Estimated by a model fitted to DFT

β-Si3N4 [P63/m], B_Si substitutional defect immediately neighbouring one As atom in place of a host N atom by ML-HSE06 (remark: shallow levels aren't counted) => thermodynamic 0/-1 level above the valence band 2.28 eV
monoclinic HfO2 [P21/c], nearest-neighbour configuration of one Mn atom in place of a host Hf atom and Mg on the Hf sublattice by ML-estimated HSE06 => fixed-charge binding energy (q = -1) 0.85 eV
hexagonal La2O3 [P-3m1], Zr on La's site next to interstitial N by surrogate HSE06 => binding energy in the neutral charge state 2.89 eV
wurtzite AlN [P63mc], nearest-neighbor pair of a tellurium atom occupying a nitrogen site and a manganese atom occupying an aluminum site by ML-predicted HSE06 (remark: shallow levels aren't counted) => ε(+1/0) measured down from the conduction band edge 3.41 eV